# Approximate values from a learned model for known or invented materials (not calculations)

- Sr2Ir2Zn (#15): ML-DFT (r2SCAN) K_0 75 GPa
- Ni2Sc2O7 (#227), substitutional Cl impurity at the O site: ML-r2SCAN with HSE06 band edges (remark: further charges may be stable) (0/+) charge transition level above the VBM 1.86 eV
- Li3Tm11Te18 (#12): ML-hybrid DFT (HSE06) (remark: 4f levels left out) estimated band-gap energy 1.25 eV
- YN(100) [Fm-3m]/MoS2(0001) [R3m] stack: ML-r2SCAN+rVV10 with HSE06 band edges band offset VBM(YN) − VBM(MoS2) 0.70 eV